Within ML-hybrid DFT (HSE06), Cd-site Y in MoAl6Cd4O16 (space group I-43m) (remark: further charges may be stable) is found to have a charge-state transition level (+/0) referenced to the VBM of 4.37 eV.

WP2 on GaN(0001) was studied in ML-r²SCAN with HSE06 band edges (remark: this method failed a lab check), where its Schottky barrier Φn equals 0.83 eV.

Within ML-DFT (r2SCAN), amorphous In74Sn14Ga12 oxide (remark: a learned potential made the glass) is found to have a static dielectric constant ε0 of 15.6.

KNbO3/SrSn0.5Hf0.5O3 (substrate: Sr0.5Ca0.5ZrO3(001)) was studied in an ML model of a dielectric-dependent hybrid+SOC (remark: this method failed a lab check), where its conduction band step from KNbO3 to SrHf0.5Sn0.5O3 equals 3.25 eV.

the RaVO6N(10-2) surface (space group P21/c) was studied in ML-DFT (r2SCAN), where its valence band maximum below the vacuum level equals 7.03 eV.

Hf0.8Mg0.2O1.8/4H-SiC was studied in ML-r²SCAN with hybrid band edges (remark: a learned potential made the glass; this method failed a lab check), where its conduction band discontinuity (barrier for electrons) equals 0.90 eV.

CrMnMgSe4 (space group C2/c) was studied in ML-hybrid DFT (HSE06), where its predicted bandgap energy equals 0.00 eV.

Within ML-r²SCAN with HSE06 band edges, NbCrN on diamond(001) (remark: this method failed a lab check) is found to have a Schottky barrier Φn of 4.21 eV.

Within ML-r²SCAN+U and HSE06, CoZn6O8 (space group P1) is found to have a low-frequency dielectric constant of 10.8.

Bi2GeTe4(0001) covered by WSi2(001) was studied in ML-r²SCAN+rVV10 with HSE06 band edges (remark: this method failed a lab check), where its Schottky barrier Φn equals -0.41 eV.

Within ML-DFT (r2SCAN), the (011) surface of NpNb3B4O16 (space group C222) is found to have a valence band maximum below the vacuum level of 6.94 eV.

C10H9NO6Zn (space group P-1) was studied in ML-r²SCAN+rVV10 (remark: without LO-TO splitting), where its highest phonon wavenumber at q = 0 (without LO–TO splitting) equals 3471 cm^-1.

amorphous Zr-H (41 at.% H, balance Zr, mass density 1.927 g cm⁻³) was studied in ML-DFT (r2SCAN) (remark: a learned potential made the glass), where its static dielectric constant ε0 equals 15.9.

Ba3InGa (space group Cmcm) was studied in ML-r²SCAN+rVV10, where its shear modulus of elasticity equals 11.7 GPa.

Within ML-r²SCAN+rVV10, amorphous GaTaON (19.2 at.% Ga, 15.8 at.% Ta, 58.5 at.% O and 6.5 at.% N) (remark: a learned potential made the glass) is found to have a ΔEf of -2.39 eV atom⁻¹.

the Lu3Se4(11-22) surface (space group P63/m) was studied in ML-DFT (r2SCAN), where its electron work function equals 3.71 eV.

Within ML-DFT (r2SCAN), Y3Ba2Si2O8F5 (space group Pba2) (remark: without LO-TO splitting) is found to have a highest phonon wavenumber at q = 0 (without LO–TO splitting) of 1002 cm^-1.

the V4Bi11O26(11-2) surface (space group P-1) was studied in ML-DFT (r2SCAN), where its surface energy σ equals 0.43 J/m².

Al4As3P (space group Pmm2) was studied in ML-HSE06 with spin-orbit coupling, where its predicted bandgap energy equals 1.89 eV.

InSb0.125As0.875/GaP0.125As0.875 (substrate: In0.9375Ga0.0625P(001)) was studied in ML-HSE06+SOC (remark: this method failed a lab check), where its valence band step from GaAs0.875P0.125 to InAs0.875Sb0.125 equals 0.24 eV.

Hg-site Na in ordered Mg0.75Hg0.25S (space group P-43m) was studied in an ML model of the study of a defect (r²SCAN, against HSE06's band edges, with one trapped carrier's self-interaction removed) (remark: further charges may be stable), where its energy of formation of the defect with the Fermi energy at the gap centre, in the growth limit that favours it equals 0.75 eV.

Within ML-DFT (r2SCAN), Cr3Ag2 (space group C2/m) is found to have a formation energy of 0.20 eV atom⁻¹.

Within ML-r²SCAN+rVV10 with HSE06 band edges, a film of Mo(110) on Ta2O5(110) is found to have a Schottky barrier Φn of 0.97 eV.

Within ML-DFT (r2SCAN), LiPdMnO4 (space group C2/c) is found to have an electron effective mass m* of 1.43 m_e.